Approximate values from a learned model for materials that may not exist (not first-principles results).

With ML-HSE06 with spin–orbit coupling, we obtain for InP/In0.5625Ga0.4375P on Al0.1875Ga0.8125P(001) a predicted band gap E_g of the second layer of 1.74 eV.
With ML-r²SCAN, we obtain for Co₂CuSn₃ (P2₁2₁2₁, no. 19) an energetic preference for ferromagnetism over the lowest-lying alternative ordering of -6 meV per magnetic atom.